Approximate values: calculated results with some random noise added.

Within the approximate r2SCAN meta-GGA approximation, the ΔE_seg (Si0.5Ge0.5 bulk → interface) for substitutional In on Ge or Si sites at the Si0.5Ge0.5/Si(111) interface (1.95×10¹⁴ cm⁻²) (remark: the alloy is an ordered stand-in) takes the value about 0.0 eV.
For a silver-for-zinc substitution adjacent to an indium-for-zinc substitution in wurtzite zinc monoxide (P6_3mc), the approximate r2SCAN meta-GGA lowest energy found at a separation of 4.56 Å relative to the nearest-neighbor pair (charge state 0) is about 0.22 eV.
The approximate r2SCAN meta-GGA functional places the vacancy formation energy (VFE) for Si migration by the vacancy mechanism in W (Im-3m, bcc, on W's site, paired with a vacancy of W) at 3.2 eV.
Approximate HSE06 + spin-orbit coupling Ec(InAs) - Ec(In0.375Ga0.625P0.5Sb0.5) for the interface of In0.375Ga0.625P0.5Sb0.5 with InAs, strained to InAs0.5625P0.4375 (001): about -0.8 eV.
As for diffusion of platinum-site copper via platinum vacancies in fcc platinum, the activation energy of the diffusion coefficient with approximate r2SCAN meta-GGA comes out at 1.80 eV.
At the approximate HSE06 hybrid DFT level, the 3D migration energy barrier Em for zinc hopping between interstitial positions in corundum aluminum(III) oxide (doubly positive) is 1.98 eV.
When a vanadium-for-silicon substitution adjacent to a carbon interstitial in 4H-carborundum (P6_3mc) is treated with approximate r2SCAN meta-GGA, the donor level (1+/0) above Ev is 0.49 eV.
With approximate HSE06 + spin-orbit coupling, the Ec(Zn0.625Cd0.375S0.5625Se0.4375) - Ec(Al0.9375Ga0.0625As) for the interface of AlGaAs (Al fraction 0.9375) with Zn0.625Cd0.375S0.5625Se0.4375, strained to GaAs (110) (remark: this method failed a lab check: barrier for electrons) is -0.6 eV.
